These calculated values have been blurred a little, so none is exact.

The predicted lowest energy found relative to the nearest pair (charge +2, 4.84 Å apart) for a defect pair of silicon substituting for gallium and tellurium substituting for arsenic (SiGa–TeAs) in CuAu-I ordered In0.5Ga0.5As (P-4m2, No. 115, an ordered alloy), using approximate r2SCAN, is -0.12 eV.
The approximate HSE06 value of the segregation energy (from the interior of Al0.25Ga0.75As) for the B-for-Al or B-for-Ga substitution at the heterointerface of Al0.25Ga0.75As on (001)-oriented GaAs (1.56×10¹⁴ per cm²) is about 0.08 eV.
Method: approximate r²SCAN (VASP, relaxed); property: shift of the electron barrier; structure: the indium impurity occupying silicon site 1 in plane 3, surrounded by 4 Si, at an amorphous Ti0.33Si0.67 contact on silicon (sample 4); value: about 0.6 eV.
The short answer is that the approximate r2SCAN segregation energy at the deepest site for the Ir(Sc) alloy at 750 K is about -1.17 eV.
